Estimated by a model fitted to DFT

Q: What does ML-predicted r2SCAN+rVV10 give for Ni3P(110) on zinc-blende BN(110) (remark: this method failed a lab check: work of separation)?
A: The ideal work of separation is 1.1 J m⁻².

Q: What does ML-predicted r2SCAN+rVV10 give for P63/mmc InGaO3(0001) on Fddd Ag2SO4(001)?
A: The ideal work of separation is 0.6 J m⁻².